Calculated results with some random noise added

formula; symmetry; case; functional; E(2+/+) - E_VBM [eV]
monoclinic HfO2; P2_1/c; titanium replacing hafnium adjacent to an oxygen monovacancy; approximate hybrid DFT (HSE06); 3